compound, symmetry, case, functional, remark, result
"SiO₂/HfO₂ (amorphous, oxide dipole layer with Ca/Mo = 75/25)", -, -, ML-r²SCAN, a learned potential made the glass; this method failed a lab check; the HfO2 is largely crystalline, threshold shift -0.67 V
BaGe(BO3)2, R-3, "Ba vacancy, in the growth that favours it most", ML-r²SCAN with HSE06 band edges, further charges may be stable, formation energy with Fermi level in mid gap 1.2 eV